Estimated by a model fitted to DFT

We ran estimated r2SCAN+rVV10 on I4/mmm In(101) on R-3m Ba3Nb2O8(0001) (remark: this method failed a lab check: work of separation) and found that its work of separation is 0.5 J/m².
We ran estimated r2SCAN+rVV10 on the In(101)–LaB$_{6}$(111) interface (remark: this method has passed no lab check, and failed one on pairs that react) and found that its work of separation is 0.9 J/m².
When Pm-3m PrCd(100) on R-3c LaCuO3(01-12) is calculated with estimated r2SCAN+rVV10, the work of separation is 5.9 J/m².
When Pm-3m LaCd(111) on Fd-3m SrPd2(111) is calculated with estimated r2SCAN+rVV10, the work of separation is 2.7 J/m².
When P4mm PbTiO3(210) on Fd-3m CoCr2O4(100) is calculated with estimated r2SCAN+rVV10, the work of separation is 2.3 J/m².
We ran estimated r2SCAN+rVV10 on Cmcm CaAg(010) on Pnma BaCu2S2(101) (remark: this method failed a lab check: work of separation) and found that its work of separation is 1.2 J/m².
When R-3m RbYS2(0001) on R-3m RbLuS2(0001) is calculated with estimated r2SCAN+rVV10, the work of separation is 1.3 J/m².
We ran estimated r2SCAN+rVV10 on a tetragonal TaRu(111)/monoclinic Ni$_{3}$Sn$_{4}$(001) junction and found that its work of separation is 3.4 J/m².
When a fcc Cu(100)/orthorhombic InS(100) junction is calculated with estimated r2SCAN+rVV10 (remark: this method failed a lab check: work of separation), the work of separation is 1.2 J/m².
When a cubic Laves phase YRh$_{2}$(100)/orthorhombic AlGaN$_{2}$(100) [wurtzite (11-20)] junction is calculated with estimated r2SCAN+rVV10 (remark: this method failed a lab check: work of separation), the work of separation is 2.6 J/m².
When an ilmenite-type CaSnO$_{3}$(10$\bar{1}$4)/tetragonal BaO$_{2}$(001) junction is calculated with estimated r2SCAN+rVV10, the work of separation is 0.6 J/m².
We ran estimated r2SCAN+rVV10 on a cubic V$_{3}$Sn(110)/tetragonal NbPd$_{3}$(101) junction and found that its work of separation is 5.3 J/m².